Rough figures, taken from calculations and perturbed at random.

As for a pair made of substitutional F on the O site and substitutional W on the Hf site (F$_{O}$–W$_{Hf}$) in hafnium zirconate (Pc, ordered alloy phase) (remark: some electrons of F_O–W_Hf(-2) may be the host's own; some electrons of W_Hf(-3) may be the host's own), the E$_{bind}$ ((F$_{O}$-W$_{Hf}$)$^{-2}$ formed from F$_{O}^{+1}$ + W$_{Hf}^{-3}$, positive means attraction) with approximate hybrid DFT (HSE06) comes out at 1.01 eV.
According to approximate hybrid DFT (HSE06), the E$_{bind}$ (E$_F$ at midgap, positive means attraction) for a pair made of substitutional Si on the B site and the H interstitial (Si$_{B}$–H$_{i}$) in c-boron nitride equals 0.22 eV.
When a pair made of substitutional Al on the Zr site and substitutional F on the O site (Al$_{Zr}$–F$_{O}$) in hafnium zirconate (Pc, ordered alloy phase) is treated with approximate PBE0, the E$_{bind}$ ((Al$_{Zr}$-F$_{O}$)$^{+1}$ formed from Al$_{Zr}^{0}$ + F$_{O}^{+1}$, positive means attraction) is about -0.07 eV.
The E$_{bind}$ ((Al$_{B}$-Mg$_{B}$)$^{-1}$ formed from Al$_{B}^{0}$ + Mg$_{B}^{-1}$, positive means attraction) that approximate hybrid DFT (HSE06) assigns to a pair made of substitutional Al on the B site and substitutional Mg on the B site (Al$_{B}$–Mg$_{B}$) in h-boron nitride (P6$_3$/mmc) (remark: Al_B–Mg_B(-1) is lower with its parts further apart) is 0.72 eV.
Evaluating the E$_{bind}$ (E$_F$ at the CBM, positive means attraction) for a pair made of substitutional Zr on the Al site and substitutional Zr on the Al site (Zr$_{Al}$–Zr$_{Al}$) in corundum (aluminium oxide) with approximate hybrid DFT (HSE06) gives about 1.77 eV.
At the approximate hybrid DFT (HSE06) level, the E$_{bind}$ (Fermi level at the host's own trapped hole's level, positive means attraction) for a pair made of substitutional F on the O site and substitutional Sr on the La site (F$_{O}$–Sr$_{La}$) in A-lanthanum(III) oxide (remark: the host may rearrange around Sr_La(+1)) is 0.21 eV.
For a pair made of substitutional F on the O site and substitutional Sn on the Ga site (F$_{O}$–Sn$_{Ga}$) in indium gallium zinc oxide (P2/m, ordered alloy phase), the E$_{bind}$ (E$_F$ at the CBM, positive means attraction) at the approximate hybrid DFT (HSE06) level of theory is about -0.1 eV.
The predicted E$_{bind}$ ((Sn$_{Ge}$-O$_{i}$)$^{0}$ formed from Sn$_{Ge}^{0}$ + O$_{i}^{0}$, positive means attraction) for a pair made of a substitutional Sn atom and the O interstitial (Sn$_{Ge}$–O$_{i}$) in germanium, using approximate DFT (r2SCAN), is about 0.3 eV.
With approximate DFT (r2SCAN), the E$_{bind}$ ((N$_{O}$-Sn$_{Hf}$)$^{+4}$ formed from N$_{O}^{+4}$ + Sn$_{Hf}^{0}$, positive means attraction) for a pair made of substitutional N on the O site and substitutional Sn on the Hf site (N$_{O}$–Sn$_{Hf}$) in baddeleyite-type hafnium dioxide is 0.0 eV.
Property: E$_{bind}$ ((Va$_{O}$-H$_{i}$)$^{-1}$ formed from Va$_{O}^{0}$ + H$_{i}^{-1}$, positive means attraction); system: a pair made of a vacant O site and the H interstitial (Va$_{O}$–H$_{i}$) in cuprite (dicopper oxide) (remark: the host may rearrange around H_i(-1)); approximate hybrid DFT (HSE06) value: 0.9 eV.
The entry for a pair made of a vacant Si site and the H interstitial (Va$_{Si}$–H$_{i}$) in β-trisilicon tetranitride (remark: the host may rearrange around v_Si–H_i(0); v_Si can rearrange into a lower defect) records the approximate DFT (r2SCAN) E$_{bind}$ ((Va$_{Si}$-H$_{i}$)$^{0}$ formed from Va$_{Si}^{-1}$ + H$_{i}^{+1}$, positive means attraction) as about 2.86 eV.
Next is a pair made of a Ga-on-As antisite defect and substitutional S on the As site (Ga$_{As}$–S$_{As}$) in gallium(III) arsenide, where approximate hybrid DFT (HSE06) puts the E$_{bind}$ ((Ga$_{As}$-S$_{As}$)$^{-1}$ formed from Ga$_{As}^{-2}$ + S$_{As}^{+1}$, positive means attraction) at 0.7 eV.
The E$_{bind}$ ((C$_{O}$-Ta$_{Hf}$)$^{-3}$ formed from C$_{O}^{-2}$ + Ta$_{Hf}^{-1}$, positive means attraction) obtained with approximate PBE0 for a pair made of substitutional C on the O site and substitutional Ta on the Hf site (C$_{O}$–Ta$_{Hf}$) in ferroelectric orthorhombic hafnium dioxide is about 0.5 eV.
